Properties predicted by machine learning.

Within ML-r2SCAN+D3, amorphous Sb25Ge6Te69 (remark: a learned potential made the glass) is found to have a formation energy per atom (ΔE_f) of 0.0 eV atom⁻¹.

Within ML-r²SCAN, glassy Si19.2Ti12.8B1.7O66.4 (remark: a learned potential made the glass) is found to have a formation energy per atom (ΔE_f) of -2.9 eV atom⁻¹.

glassy GeSiSeS (atomic ratio Ge:Si:Se:S = 64:8:14:14) was studied in ML-r2SCAN+D3 (remark: a learned potential made the glass), where its formation energy per atom (ΔE_f) equals -0.1 eV atom⁻¹.

amorphous Mg46Si39Al15 oxide was studied in ML-r²SCAN (remark: a learned potential made the glass), where its formation energy per atom (ΔE_f) equals -3.0 eV atom⁻¹.

amorphous Sb12As9Te61S18 was studied in ML-r2SCAN+D3 (remark: a learned potential made the glass), where its formation energy per atom (ΔE_f) equals 0.0 eV atom⁻¹.

Within ML-r2SCAN+D3, amorphous Ga30Sb10Si11Se33Te16 (remark: a learned potential made the glass) is found to have a formation energy per atom (ΔE_f) of -0.3 eV atom⁻¹.

glassy Si24.5Sc7.5Y5.7O49.2N13.1 was studied in ML-r²SCAN (remark: a learned potential made the glass), where its formation energy per atom (ΔE_f) equals -2.8 eV atom⁻¹.

Within ML-r2SCAN+D3, glassy GaGeSiAsS (atomic ratio Ga:Ge:Si:As:S = 17:7:4:13:59) (remark: a learned potential made the glass) is found to have a formation energy per atom (ΔE_f) of -0.4 eV atom⁻¹.

Within ML-r²SCAN, glassy Si25.3La11.4O54.4N8.9 (remark: a learned potential made the glass) is found to have a formation energy per atom (ΔE_f) of -2.9 eV atom⁻¹.

glassy Si28.8Al5.5O65.8 was studied in ML-r²SCAN (remark: a learned potential made the glass), where its formation energy per atom (ΔE_f) equals -2.9 eV atom⁻¹.

glassy La23.1Ga12Mg6.2O58.8 was studied in ML-r²SCAN (remark: a learned potential made the glass), where its formation energy per atom (ΔE_f) equals -3.1 eV atom⁻¹.

glassy Si26.1Y8.7O65.2 was studied in ML-r²SCAN (remark: a learned potential made the glass), where its formation energy per atom (ΔE_f) equals -3.1 eV atom⁻¹.

Within ML-r2SCAN+D3, glassy GeTeS (atomic ratio Ge:Te:S = 33:40:27) (remark: a learned potential made the glass) is found to have a formation energy per atom (ΔE_f) of -0.1 eV atom⁻¹.

Within ML-r²SCAN, glassy Mg21.7Al13.3Ta6.7O58.3 (remark: a learned potential made the glass) is found to have a formation energy per atom (ΔE_f) of -3.0 eV atom⁻¹.

Within ML-r2SCAN+D3, amorphous Se36Sb7Te57 (remark: a learned potential made the glass) is found to have a formation energy per atom (ΔE_f) of 0.1 eV atom⁻¹.

glassy Al23.1Si17.4O39.2N20.2 was studied in ML-r²SCAN (remark: a learned potential made the glass), where its formation energy per atom (ΔE_f) equals -2.3 eV atom⁻¹.

glassy GeTeS (atomic ratio Ge:Te:S = 58:26:16) was studied in ML-r2SCAN+D3 (remark: a learned potential made the glass), where its formation energy per atom (ΔE_f) equals 0.0 eV atom⁻¹.

Within ML-r²SCAN, glassy Si30Y8.9O36.7N24.4 (remark: a learned potential made the glass) is found to have a formation energy per atom (ΔE_f) of -2.3 eV atom⁻¹.

amorphous Si72Ti28 oxynitride with 40% N was studied in ML-r²SCAN (remark: a learned potential made the glass), where its formation energy per atom (ΔE_f) equals -2.1 eV atom⁻¹.

Within ML-r2SCAN+D3, glassy SbTeSe (atomic ratio Sb:Te:Se = 10:74:16) (remark: a learned potential made the glass) is found to have a formation energy per atom (ΔE_f) of 0.1 eV atom⁻¹.

Within ML-r2SCAN+D3, glassy GeAsSeS (atomic ratio Ge:As:Se:S = 26:33:33:8) (remark: a learned potential made the glass) is found to have a formation energy per atom (ΔE_f) of -0.1 eV atom⁻¹.

glassy Al23.6Si12.2Sr2.3O62 was studied in ML-r²SCAN (remark: a learned potential made the glass), where its formation energy per atom (ΔE_f) equals -3.1 eV atom⁻¹.

glassy Si29.5La6.3Ti1.5O45.1N17.6 was studied in ML-r²SCAN (remark: a learned potential made the glass), where its formation energy per atom (ΔE_f) equals -2.5 eV atom⁻¹.

Within ML-r²SCAN, glassy Si25.7Mg11.5O62.8 (remark: a learned potential made the glass) is found to have a formation energy per atom (ΔE_f) of -2.9 eV atom⁻¹.